Surrogate-model predictions

At the ML-estimated HSE06 level, the 1NN complex of the Br_O substitutional defect with the Mg-on-Hf substitution in monoclinic HfO2 (remark: shallow levels aren't counted) shows a thermodynamic charge transition level (+1/-1) from the valence band of 1.48 eV.